Estimates for ideal, clean interfaces

compound	functional	remark	work of separation W_sep [J m-2]
GeS (100) with an IrO2 (100) overlayer	ML-predicted r2SCAN+rVV10	this method failed a lab check: work of separation	1.68
K3Bi (10-10) with a hexagonal GaN (10-10) overlayer	ML-predicted r2SCAN+rVV10	-	0.91
Pm-3m KHgF3(110) on P63mc BeO(11-20)	ML-predicted r2SCAN+rVV10	-	1.23
NiSi (001) with a Nb2B3 (010) overlayer	ML-predicted r2SCAN+rVV10	-	3.97
Co2Al9 (101) with a Ti2InN (0001) overlayer	ML-predicted r2SCAN+rVV10	-	4.13
ScGe (001) with a NiSi2 (111) overlayer	ML-predicted r2SCAN+rVV10	-	1.88
P-62m Pt2Ge(10-10) on Pnma Ni2Si(100)	ML-predicted r2SCAN+rVV10	-	3.98
Cmcm NiB(010) on P4/mbm V3B2(110)	ML-predicted r2SCAN+rVV10	-	4.77
Al3Sc(111) on SrO-ended SrTiO3(001) (cubic perovskite structure)	ML-predicted r2SCAN+rVV10	this method failed a lab check: a work of adhesion's change between two substrates	0.89
LaZn5 (0001) with a Hf2Si (001) overlayer	ML-predicted r2SCAN+rVV10	-	3.43
Fd-3m LuIr2(110) on I4/m Zr5Te4(100)	ML-predicted r2SCAN+rVV10	-	2.17
Ce(111) on Ta-ended Ta2B(001) (CuAl2 structure)	ML-predicted r2SCAN+rVV10	this method has passed no lab check, and failed one on pairs that react	3.13
hexagonal MoTe2 (0001) with an ErSb (100) overlayer	ML-predicted r2SCAN+rVV10	this method failed a lab check: work of separation	0.45
VN (100) with a NbAs (101) overlayer	ML-predicted r2SCAN+rVV10	-	1.65
R-3m Bi2Te2Se(0001) on Fm-3m HfO2(111)	ML-predicted r2SCAN+rVV10	-	0.27
BeF2 (10-10) with a ZrGe2 (010) overlayer	ML-predicted r2SCAN+rVV10	this method failed a lab check: work of separation	0.68